Surrogate-model predictions

Q: What does ML-estimated r²SCAN+rVV10 give for hexagonal Co(0001)/orthorhombic Si2N2O(010) (remark: this method failed a lab check: work of separation)?
A: The work of separation is 2.33 J/m².

Q: What does ML-estimated r²SCAN+rVV10 give for bcc Li(100)/hexagonal Mg(10-10)?
A: The work of separation is 1.1 J/m².